* YCu5 on 6H-SiC(0001): ML-r²SCAN with HSE06 band edges (remark: this method failed a lab check) barrier height ΦBn 1.16 eV
* 4H-SiC(0001) contacted by La2Sb: ML-r²SCAN with HSE06 band edges (remark: this method failed a lab check) barrier height ΦBn 1.00 eV
* zinc oxide (0001) contacted by RuGa: ML-r²SCAN with HSE06 band edges (remark: this method failed a lab check) barrier height ΦBn -0.18 eV
* boron phosphide (110) contacted by Ag3Sb: ML-r²SCAN with HSE06 band edges (remark: this method failed a lab check) barrier height ΦBn 1.34 eV
* 6H-SiC(0001) contacted by lutetium: ML-r²SCAN with HSE06 band edges (remark: this method failed a lab check) barrier height ΦBn 1.07 eV
* Ga2AsSb(001) contacted by tantalum disulfide: ML-r²SCAN with HSE06 band edges (remark: this method failed a lab check) barrier height ΦBn 0.17 eV
* LaZn4 on AlGaAs2(110): ML-r²SCAN with HSE06 band edges (remark: this method failed a lab check) barrier height ΦBn 0.80 eV
* diamond(110) contacted by ZrNi2Ga: ML-r²SCAN with HSE06 band edges (remark: this method failed a lab check) barrier height ΦBn 4.27 eV